Cu4CrSe5 (space group R-3m) by ML-r²SCAN+rVV10 -> plasma frequency ω<sub>p</sub> 2.77 eV
Li<sub>6</sub>YZn<sub>9</sub>Ga<sub>3</sub>Fe<sub>5</sub> (space group R-3m) by ML-r²SCAN -> plasma frequency ω<sub>p</sub> 2.91 eV
Hf<sub>2</sub>CuAs (space group P2<sub>1</sub>/m) by ML-r²SCAN -> plasma frequency ω<sub>p</sub> 3.95 eV
SrPdMg<sub>3</sub> (space group P2<sub>1</sub>/m) by ML-r²SCAN -> plasma frequency ω<sub>p</sub> 4.35 eV